Values estimated by a neural network for materials that may not exist

| Compound | Symmetry | Theory | Bulk modulus [GPa] |
|---|---|---|---|
| KAg$_3$GaSb$_3$O$_{12}$ | R-3 | ML-DFT (r2SCAN) | 150 |
| Ba$_5$CaAu$_3$ | P2/m | ML-DFT (r2SCAN) | 17.3 |
| BaTa$_{14}$Cr$_2$ | R-3 | ML-DFT (r2SCAN) | 116 |
| Y$_{11}$Mg$_9$Ni$_4$ | Cmmm | ML-DFT (r2SCAN) | 50.4 |
| Sr$_{11}$GaSb$_9$ | Iba2 | ML-r2SCAN+rVV10 | 37.4 |
| Y16Ga32PtRh7Au24 | I4/mmm | ML-DFT (r2SCAN) | 115 |
| BaCa$_2$Al$_{27}$Zn$_3$Ga$_6$ | C2/m | ML-DFT (r2SCAN) | 71 |
| Rh$_2$ZnZr$_4$ | R-3m | ML-DFT (r2SCAN) | 136 |
| ordered Hf$_{0.5}$Ti$_{0.5}$Au$_3$ | I4/mmm | ML-DFT (r2SCAN) | 163 |
| ErCaPtZn | Amm2 | ML-DFT (r2SCAN) | 66 |
| MgSn$_2$O$_5$ | C2/c | ML-DFT (r2SCAN) | 162 |
| Mn$_3$PdZn | P2$_1$2$_1$2$_1$ | ML-DFT (r2SCAN) | 102 |